Estimated by a model fitted to DFT

According to estimated r2SCAN+rVV10, a film of Ar (100) on AgInTe2 (110) has a work of separation of 0.14 J/m². At the estimated r2SCAN+rVV10 level, a film of AlSb (110) on Cu2O (110) shows a work of separation of 1.77 J/m².